formula; space group; case; functional; remark; result
SrYAg2Sb4; P4mm; -; ML-r2SCAN+rVV10; -; total DOS at the Fermi energy calculated with SOC 0.323 per eV per atom
SnPtZnAs2; I4mm; -; ML-r2SCAN; -; rms band velocity at the Fermi level 7.21 ×10⁵ m/s
FeRuRh2; I4/mmm; -; ML-r2SCAN; -; figure of merit ρ_0λ 10.9 ×10⁻¹⁶ Ω m²
Rb2KCrF6; I4/m; -; ML-r2SCAN+U shifted to the HSE06 gap; -; n_⊥c (λ = 589 nm) 1.46
BaAu2GeSi; I4mm; -; ML-r2SCAN; -; density 9.6 g/cm³
FeSbO4; P21/c; interstitial Sb; ML-r2SCAN with HSE06 band edges; further charges may be stable; donor level (+1/0) below E_c 0.46 eV
BaPd2InZn; P-1; -; ML-r2SCAN; -; E_coh with spin-orbit coupling 3.39 eV/atom
Ca6MgAl; I4/mmm; -; ML-r2SCAN; -; interband ε_2 at 2 eV 4.76
MnNi6Ge; Fm-3m; -; ML-r2SCAN; -; rms band velocity at the Fermi level 3.46 ×10⁵ m/s
Rb3La6Mo6AuO30; Pm; temperature: 300 K; ML-r2SCAN; -; phonon frequency below which 50% of the heat is carried 36.4 cm⁻¹
LiAs (lithium monoarsenide); P21/c; -; ML-r2SCAN; -; max. polar LO freq. 340 cm⁻¹
ErTeCSO8; C2/c; -; ML-r2SCAN; -; average energy of the polar longitudinal-optic modes 53.5 meV